Machine-learning estimates, not calculations

wurtzite ZnO [P63mc], vacancy of O next to interstitial N by ML-predicted HSE06 -> Eb (neutral pair from neutral constituents, positive = bound) 1.68 eV
3C-SiC [F-43m], Ga on C's site next to Ge on Si's site by ML-estimated HSE06 -> Eb (neutral pair from neutral constituents, positive = bound) 0.06 eV
zircon-type ZrSiO₄, Ag-on-Si substitution neighboring an In-on-Si substitution by estimated HSE06 (remark: shallow levels aren't counted) -> charge-state transition level (2+/1+) referenced to the VBM 0.08 eV
rutile TiO2 [P42/mnm], Mg on Ti's site next to P on Ti's site by ML-predicted HSE06 -> Eb (Mg_{Ti}⁰ + P_{Ti}¹⁺ ⇌ (Mg_{Ti}–P_{Ti})¹⁺, positive = bound) 0.51 eV